compound	symmetry	theory	remark	ω_max(Γ) [cm⁻¹]
KNa2POS3	Cm	ML-r2SCAN+U	without LO-TO splitting	995
LiZnInS3	No. 160	ML-r²SCAN	without LO-TO splitting	403
TlBi2F7	No. 14	ML-r2SCAN+rVV10	without LO-TO splitting	442
YIn2N3	Pnnm	ML-r²SCAN	without LO-TO splitting	655
TeH2KrNF7	No. 11	ML-r²SCAN	without LO-TO splitting	3775
BiMnSbS4	No. 4	ML-r2SCAN+rVV10	without LO-TO splitting	331
Rb8TiMo12Pt3O48	No. 5	ML-r²SCAN	without LO-TO splitting	974
HgGeO3	No. 148	ML-r2SCANh	without LO-TO splitting	680
C8H16O4	No. 79	ML-r2SCAN+rVV10	without LO-TO splitting	3100
spinel magnesium manganite	No. 141	ML-r2SCAN+U	without LO-TO splitting	669
BaLi2B2S13	No. 9	ML-r2SCAN+rVV10	without LO-TO splitting	721
La4Cu3RhO12	No. 14	ML-r²SCAN	without LO-TO splitting	616